| formula | space group | case | method | result |
|---|---|---|---|---|
| Sc6Mg2Zn | I4/mmm, no. 139 | (110) surface | ML-RPBE | adsorption energy of CO by RPBE -3.0 eV |
| Sr2Be2ThO6 | C2/m, no. 12 | (001) surface | an ML model of the study of adsorption in HSE06+D4 (starting from r²SCAN+rVV10's structures) | adsorption energy of CO by HSE06+D4 -0.4 eV |
| K2Mo3Se18 | P21 | (031) surface | ML-RPBE | adsorption energy of C by RPBE 4.2 eV |
| Y2Co2Mg | Cmmm | (010) surface | ML-RPBE | adsorption energy of CH3 by RPBE 0.4 eV |
| CuSc5 | P-62m, no. 189 | (0001) surface | an ML model of the study of adsorption in HSE06+D4 (starting from r²SCAN's structures) | adsorption energy of CO by HSE06+D4 -3.6 eV |
| Y4CoB14 | P4/mnc | (001) surface | ML-RPBE | adsorption energy of O by RPBE -2.3 eV |
| GdGaGe2O7 | P2_1/c, no. 14 | (001) surface | an ML model of the study of adsorption in HSE06 (starting from r²SCAN's structures) | adsorption energy of H by HSE06 0.3 eV |
| ZnHf3N2 | P6_3/mmc, no. 194 | (10-10) surface | an ML model of the study of adsorption in HSE06 (starting from r²SCAN's structures) | adsorption energy of O by HSE06 -2.7 eV |
| VGaSi2 | P42/mnm | (110) surface | an ML model of the study of adsorption in HSE06 (starting from r²SCAN's structures) | adsorption energy of CO by HSE06 -1.3 eV |
| HfIrPtZn | I-4m2 | (114) surface | ML-RPBE | adsorption energy of S by RPBE -1.8 eV |
| Zr12Sn3MoO32 | I-43m, no. 217 | (110) surface | an ML model of the study of adsorption in HSE06 (starting from r²SCAN's structures) | adsorption energy of OH by HSE06 -0.3 eV |
| Y6RhAg5 | Cmmm, no. 65 | (100) surface | ML-RPBE | adsorption energy of CO by RPBE -1.6 eV |
| Gd2PF | R-3m, no. 166 | (11-20) surface | ML-RPBE | adsorption energy of H by RPBE -0.6 eV |
| ordered Sr0.25Ca0.75Mg2 | R3m, no. 160 | (01-15) surface | ML-DFT-r2SCAN | adsorption energy of O by r2SCAN -2.8 eV |
| SrGe2O5 | Cmce, no. 64 | (201) surface | an ML model of the study of adsorption in HSE06 (starting from r²SCAN's structures) | adsorption energy of OH by HSE06 1.6 eV |
| MnNiAs | P-62m, no. 189 | (11-21) surface | ML-RPBE | adsorption energy of S by RPBE -1.4 eV |
| SrDy3Si4 | Pmmn | (108) surface | ML-BEEF-vdW, on RPBE's structures | adsorption energy of CO by BEEF-vdW -1.1 eV |
| Sc5Zr3N8 | R-3m, no. 166 | (01-12) surface | ML-RPBE | adsorption energy of N by RPBE 1.1 eV |
| Ba3Ru2O9 | R-3m, no. 166 | (10-14) surface | ML-RPBE | adsorption energy of H2O by RPBE -0.4 eV |
| Sc3Ti3FeSi6P2 | I4_122, no. 98 | (101) surface | ML-DFT-r2SCAN | adsorption energy of NH3 by r2SCAN -1.2 eV |
| ThGeSe | P4/nmm, no. 129 | (001) surface | ML-RPBE | adsorption energy of CH3 by RPBE 1.3 eV |
| Mg2ZnN | R-3m | (0001) surface | ML-RPBE | adsorption energy of N by RPBE 0.1 eV |
| ordered GeSe0.8S0.2 | P321, no. 150 | (10-11) surface | ML-RPBE | adsorption energy of N by RPBE 1.6 eV |
| TiTa3 | Fm-3m, no. 225 | (211) surface | an ML model of the study of adsorption in HSE06 (starting from r²SCAN's structures) | adsorption energy of H by HSE06 -1.1 eV |
| Mn5Te3Se3S2O2 | P4/mmm | (112) surface | an ML model of the study of adsorption in HSE06+D4 (starting from r²SCAN's structures) | adsorption energy of H by HSE06+D4 -0.4 eV |
| Ag2BeSnSe4 | Pc, no. 7 | (100) surface | an ML model of the study of adsorption in HSE06 (starting from r²SCAN+rVV10's structures) | adsorption energy of O by HSE06 1.4 eV |
| ZnMo7PdAu3 | C2/m, no. 12 | (001) surface | an ML model of the study of adsorption in HSE06 (starting from r²SCAN+rVV10's structures) | adsorption energy of O by HSE06 2.4 eV |
| ordered In0.2Al0.8P | Imm2, no. 44 | (100) surface | ML-RPBE | adsorption energy of O by RPBE 0.2 eV |
| BaPdAuZn | R3m | (01-15) surface | ML-RPBE | adsorption energy of C by RPBE 3.6 eV |
| Fe2ZnAu | P4/mmm, no. 123 | (110) surface | ML-RPBE | adsorption energy of OH by RPBE -0.3 eV |
| HfNbFe4 | P6_3mc, no. 186 | (0001) surface | ML-DFT-r2SCAN | adsorption energy of O by r2SCAN -2.4 eV |
| ZrSi (zirconium monosilicide) | Pnma, no. 62 | (012) surface | ML-RPBE | adsorption energy of C by RPBE 2.3 eV |